Al1 Mg1 Pt2 Sc1 (I-4m2, No. 119) was studied in ML-r²SCAN, where its bare plasma frequency ω_pl equals 5.2 eV.
Ce2 Co14 Ti15 Zn7 (P4/n, No. 85) was studied in ML-r²SCAN, where its bare plasma frequency ω_pl equals 1.8 eV.
Within ML-r²SCAN, La2Ge3Si (Pmm2) is found to have a bare plasma frequency ω_pl of 4.7 eV.
Within ML-r²SCAN, C1 Ni1 Pt1 Zn1 (P4mm, No. 99) is found to have a bare plasma frequency ω_pl of 4.5 eV.
In2 Mn1 Pd9 (P4/mmm, No. 123) was studied in ML-r²SCAN, where its bare plasma frequency ω_pl equals 4.2 eV.
Sc5S6 (C2/m) was studied in ML-r²SCAN, where its bare plasma frequency ω_pl equals 4.2 eV.
Within ML-r²SCAN, Ca4Pd2Au3 (C2/m) is found to have a bare plasma frequency ω_pl of 3.9 eV.
La3Y9Zr20Pd4 (Pmn21) was studied in ML-r²SCAN, where its bare plasma frequency ω_pl equals 1.7 eV.